Learned estimates of DFT results for materials that may not exist (not calculations):

ML-r²SCAN+rVV10 run on orthorhombic Fr2Li2HfS4 [No. 21] finished: hole mass (along c) = 1.29 m_e
ML-DFT (r2SCAN) run on MgB2O2(OH)4 [C2/c] finished: hole mass (along c) = 3.8 m_e
ML-DFT (r2SCAN) run on orthorhombic Cu2CaO3 [No. 59] finished: hole mass (along c) = 17.8 m_e
ML-r²SCAN+rVV10 run on orthorhombic KLiThSe3 [No. 63] finished: hole mass (along c) = 2.56 m_e
ML-DFT (r2SCAN) run on orthorhombic CaAl2O4 [No. 62] finished: hole mass (along c) = 3.5 m_e
ML-DFT (r2SCAN) run on Rb3Ag6Rh2F15 [C2/m] finished: hole mass (along c) = 8.5 m_e
ML-r²SCAN+rVV10 run on triclinic Li6Si7Sb2As5 [No. 2] finished: hole mass (along c) = 0.65 m_e
ML-DFT (r2SCAN) run on tetragonal KCsS [No. 120] finished: hole mass (along c) = 2.39 m_e
ML-DFT (r2SCAN) run on tetragonal HoIn(AsO4)2 [No. 82] finished: hole mass (along c) = 7.4 m_e
ML-r²SCAN+rVV10 run on LaMgGaTe4 [Pnma] finished: hole mass (along c) = 0.95 m_e
ML-r²SCAN+rVV10 run on Cs2HgSeBr6 [I4/mmm] finished: hole mass (along c) = 0.43 m_e
ML-DFT (r2SCAN) run on rhombohedral RbTi2(PO4)3 [No. 148] finished: hole mass (along c) = 8.9 m_e
ML-DFT (r2SCAN) run on Ti7Si3O20 [Cmmm] finished: hole mass (along c) = 2.30 m_e
ML-DFT (r2SCAN) run on tetragonal La7BiS8F8 [No. 92] finished: hole mass (along c) = 3.0 m_e
ML-DFT (r2SCAN) run on Cs3MoO4F [P42/mcm] finished: hole mass (along c) = 8.2 m_e
ML-r²SCAN+rVV10 run on orthorhombic K2CdI2Br2 [No. 40] finished: hole mass (along c) = 3.1 m_e